{"compound": "Sr2ZnSi2O7", "space_group": "P4/ncc", "method": "ML-r²SCAN", "hole mass [m_e]": 3.7}
{"compound": "hexagonal BN(0001) on a Hf2N(210) (P42/mnm) substrate", "method": "ML-r²SCAN+rVV10", "remark": "this method failed a lab check", "work of separation [J/m²]": 0.78}
{"compound": "La3Al7O15", "space_group": "R-3", "system": "at 300 K", "method": "ML-r²SCAN", "isotopically pure lattice thermal conductivity [W/(m K)]": 4.3}
{"compound": "bilayer TiSiTe", "method": "ML-r²SCAN+rVV10", "remark": "this method failed a lab check", "work of separation [J/m²]": 0.459}
{"compound": "amorphous Al19Mg14.5Si7.9O58.7", "method": "ML-r²SCAN", "remark": "a learned potential made the glass", "predicted gap with tail states [eV]": 4.00}
{"compound": "amorphous Sr61Si26Al13 oxide", "method": "ML-r²SCAN", "remark": "a learned potential made the glass", "formation energy [eV/atom]": -3.18}
{"compound": "K0.5Ag0.5Ta0.75Nb0.25O3/YInO3 heterojunction (substrate: Sr0.5Pb0.5Hf0.75Ge0.25O3(001))", "method": "an ML model of a dielectric-dependent hybrid + spin-orbit coupling", "remark": "this method failed a lab check", "hole barrier from the first layer into the second [eV]": 0.21}
{"compound": "Sc6Nb2C7", "space_group": "P4332", "system": "(110) slab", "method": "ML-r²SCAN", "work function [eV]": 3.40}